Estimates, from a fitted model

# ML-estimated relative permittivity; ML-estimated bulk modulus [GPa]
CaHSe4V | 13.0, 29.6
KYSe2O8 (P21/c) | 9.0, 50
Nd3SbO3 | 24.2, 91
YbTiNbO6 | 27.2, 164
ErFeMn2O7 | 22.5, 197
Li2Si3Bi4WO16 | 29.6, 80
RbAsS2O9 | 6.4, 28.8
Pr2CoMnO6 | 18.1, 161